Ba2Pb2PtSe8Si2 (R3) | ML-DD-r2SCANH with spin-orbit coupling | estimated band gap: 1.9 eV
Mg6Pd20Sb2Sc (P4/mmm) | ML-DFT (r2SCAN) | plasma frequency: 3.6 eV
Mn7Nb6PtRh2Ta (R3), Mn_Nb–Nb_Mn double antisite, charge: 0 | ML-DFT (r2SCAN) | energy to exchange two nearby atoms: 0.1 eV
Fe(110) on NaF(001) (rock salt structure) | ML-r2SCAN+rVV10 (remark: this method failed a lab check) | work of separation: 0.4 J/m²
Si0.55Ta0.45O1.62N0.4 glass | ML-DFT (r2SCAN) (remark: a learned potential made the glass) | static dielectric constant: 10
amorphous Ta84Hf12Al4 oxide | ML-DFT (r2SCAN) (remark: a learned potential made the glass) | static dielectric constant: 18
Au2Ca (Fd-3m) | ML-PBEsol with spin–orbit coupling | resistivity at 300 K: 16 μΩ cm
PdS3Y4 (Cmmm) | ML-DFT (r2SCAN) | energy of formation: -1.9 eV per atom
ZrCr2 contact on AlN(0001) | ML-r2SCAN with HSE06 band edges (remark: this method failed a lab check) | electron barrier: 2.9 eV
Ca2Ag2SiO5 (P-1), (101) surface, from the bulk band edges | ML-DFT (r2SCAN) | ionization potential: 4.7 eV
Sr2ZnSi2OS6 (P-421m), (100) surface, from the bulk band edges | ML-DFT (r2SCAN) | ionization potential: 6.7 eV
In2O3–ZnO–SiO2 glass (33.3 mol% In2O3, 50.7 mol% ZnO, 16 mol% SiO2) | ML-r2SCAN+rVV10 (remark: a learned potential made the glass) | Young's modulus: 98 GPa